Machine-learning estimates, not calculations

According to ML-predicted HSE06, the (Li_Al + Kᵢ) complex in aluminium nitride has a binding energy Eb ((Li_Al-Kᵢ)⁻ formed from Li_Al²⁻ + Kᵢ⁺, energy released on pairing) of 1.93 eV.
According to estimated HSE06, S on O's site next to interstitial Li in Si2N2O [Cmc21] has a binding energy Eb ((S_O-Liᵢ)⁺ formed from S_O⁰ + Liᵢ⁺, energy released on pairing) of 0.21 eV.
According to ML-HSE06, the (Ti_Hf + Fᵢ) complex in hafnium zirconate [Pc] (ordered arrangement of the alloy atoms) has a binding energy Eb (neutral pair from neutral constituents, energy released on pairing) of 0.23 eV.
According to surrogate HSE06, the (P_Si + Coᵢ) complex in elemental silicon has a binding energy Eb ((P_Si-Coᵢ)²⁺ formed from P_Si⁺ + Coᵢ⁺, energy released on pairing) of -0.53 eV.
According to surrogate HSE06, the (Ag_Ga + C_Ga) complex in gallium monoarsenide has a binding energy Eb ((Ag_Ga-C_Ga)⁺ formed from Ag_Ga⁰ + C_Ga⁺, energy released on pairing) of 0.55 eV.
According to estimated HSE06, the (C_Ga + Y_Ga) complex in beta-gallium sesquioxide [C2/m] has a binding energy Eb (Fermi level at the host's own trapped hole's level, energy released on pairing) of 0.52 eV.
At the estimated HSE06 level, the (F_O + Lu_Hf) complex in polar orthorhombic hafnium(IV) oxide [Pca2₁] shows a binding energy Eb (Fermi level at the host's own trapped hole's level, energy released on pairing) of 0.11 eV.
At the surrogate HSE06 level, Sc on Si's site next to Se on Si's site in 4H-SiC [P63mc] shows a binding energy Eb (Fermi level at the conduction band minimum, energy released on pairing) of 0.3 eV.
At the estimated HSE06 level, the (Fe_Al + Mg_Al) complex in sapphire (aluminum(III) oxide) shows a binding energy Eb ((Fe_Al-Mg_Al)⁰ formed from Fe_Al⁺ + Mg_Al⁻, energy released on pairing) of 0.68 eV.
According to estimated HSE06, the (B_Ge + F_Ge) complex in zinc blende SiGe [F4̄3m] (ordered arrangement of the alloy atoms) has a binding energy Eb ((B_Ge-F_Ge)²⁺ formed from B_Ge⁻ + F_Ge³⁺, energy released on pairing) of 0.78 eV.
According to ML-HSE06, the (Te_O + Zr_La) complex in A-type lanthanum sesquioxide has a binding energy Eb (neutral pair from neutral constituents, energy released on pairing) of 0.91 eV.
According to ML-HSE06, the (Nb_In + W_In) complex in bixbyite diindium trioxide [Ia3̄] has a binding energy Eb (neutral pair from neutral constituents, energy released on pairing) of -0.79 eV.
At the ML-HSE06 level, the (Cl_O + In_Zr) complex in monoclinic zirconium(IV) oxide shows a binding energy Eb ((Cl_O-In_Zr)⁰ formed from Cl_O⁺ + In_Zr⁻, energy released on pairing) of 0.88 eV.
According to ML-predicted HSE06, the (Al_Mo + C_S) complex in 2H-moly disulfide has a binding energy Eb ((Al_Mo-C_S)⁻ formed from Al_Mo⁻ + C_S⁰, energy released on pairing) of 0.61 eV.
At the ML-predicted HSE06 level, the (Sn_Ge + Beᵢ) complex in germanium shows a binding energy Eb (neutral pair from neutral constituents, energy released on pairing) of 0.16 eV.
According to surrogate HSE06, the (C_Zn + Cl_Te) complex in zinc telluride has a binding energy Eb (Fermi level in the middle of the gap, energy released on pairing) of 0.95 eV.
At the surrogate HSE06 level, Si on N's site next to interstitial Cl in h-BN [P63/mmc] shows a binding energy Eb ((Si_N-Clᵢ)⁺ formed from Si_N⁰ + Clᵢ⁺, energy released on pairing) of 1.99 eV.
According to ML-estimated HSE06, Lu on Si's site next to Na on Hf's site in HfSiO4 [I41/amd] has a binding energy Eb ((Lu_Si-Na_Hf)²⁻ formed from Lu_Si⁻ + Na_Hf⁻, energy released on pairing) of 0.7 eV.
According to surrogate HSE06, the (Hf_Ga + Na_Ga) complex in gallium mononitride has a binding energy Eb ((Hf_Ga-Na_Ga)⁺ formed from Hf_Ga⁺ + Na_Ga⁰, energy released on pairing) of 0.33 eV.
At the estimated HSE06 level, the (Lu_Al + Si_Al) complex in rhombohedral lanthanum aluminium oxide [R3̄c] shows a binding energy Eb (neutral pair from neutral constituents, energy released on pairing) of 0.13 eV.
According to ML-HSE06, Al on Si's site next to Sr on Si's site in beta-Si3N4 [P63/m] has a binding energy Eb ((Al_Si-Sr_Si)⁰ formed from Al_Si⁻ + Sr_Si⁺, energy released on pairing) of 0.86 eV.
According to surrogate HSE06, the (Be_Y + N_O) complex in cubic yttrium sesquioxide has a binding energy Eb ((Be_Y-N_O)²⁺ formed from Be_Y⁰ + N_O²⁺, energy released on pairing) of 3.13 eV.
At the ML-HSE06 level, the (Ti_Zr + Clᵢ) complex in zircon-type ZrSiO₄ shows a binding energy Eb ((Ti_Zr-Clᵢ)⁺ formed from Ti_Zr⁰ + Clᵢ⁺, energy released on pairing) of 0.63 eV.
At the ML-predicted HSE06 level, the (In_C + Cᵢ) complex in diamond (carbon) shows a binding energy Eb (neutral pair from neutral constituents, energy released on pairing) of 3.33 eV.